A fitted model's guesses for real and hypothetical materials (not simulated directly):

At the ML-DFT-r2SCAN level, orthorhombic Ti₈B (Pmmn, orthorhombic) shows a predicted bandgap of 0.00 eV.

According to ML-DFT-HSE06, orthorhombic Be₂AlSbTe₂ (Cmc2₁, orthorhombic) has an electronic contribution to the dielectric constant of 8.1.

According to ML-GW (G0W0 from r2SCAN), monoclinic SnP₂O₆ (C2/m, monoclinic) has a predicted bandgap of 6.57 eV.

At the ML-DFT-HSE06 level, tetragonal Cu₂BeGeO₄ (I4̄2m, tetragonal) shows a total (electronic + ionic) dielectric constant of 8.8.

At the ML-HSE06 with spin-orbit coupling level, monoclinic NiSiO₃ (P2₁, monoclinic) shows a predicted bandgap of 4.73 eV.

At the ML-DFT-r2SCAN level, trigonal Ga₇As₁₀I (P3̄1m, trigonal) shows an electronic contribution to the dielectric constant of 11.1.

At the ML-HSE06 with spin–orbit coupling level, GaAs0.9375P0.0625/In0.25Al0.75As on GaAs(001) (remark: this method failed a lab check) shows a CBO (In₀.₂₅Al₀.₇₅As relative to GaAs₀.₉₃₇₅P₀.₀₆₂₅) of 0.14 eV.

According to ML-DFT-r2SCAN, tetragonal Zr₂₄Sc₃Zn₈Ni₉ (P4/mmm, tetragonal) has a formation energy of -0.27 eV per atom.

At the ML-DFT-r2SCAN level, the (111) surface of Nb3WMn4 (Pmmm) shows an E_surf of 2.98 J/m2.

According to ML-r2SCAN+D3, non-crystalline Ge–Te–S (64 at.% Ge, 10 at.% Te and 26 at.% S) (remark: a learned potential made the glass) has a predicted band gap (tail states excluded) of 1.24 eV.

According to ML-HSE06 with spin–orbit coupling, the junction between In₀.₆₈₇₅Ga₀.₃₁₂₅P₀.₉₃₇₅Sb₀.₀₆₂₅ and In₀.₆₈₇₅Al₀.₂₅Ga₀.₀₆₂₅As₀.₉₃₇₅P₀.₀₆₂₅, strained to GaAs (001) (remark: this method failed a lab check) has a CBO (In₀.₆₈₇₅Al₀.₂₅Ga₀.₀₆₂₅As₀.₉₃₇₅P₀.₀₆₂₅ relative to In₀.₆₈₇₅Ga₀.₃₁₂₅P₀.₉₃₇₅Sb₀.₀₆₂₅) of -0.14 eV.

According to ML-DFT-r2SCAN, a (211) slab of cubic AgAlO₃ (Im3̄, cubic) has an E_surf of 1.39 J/m2.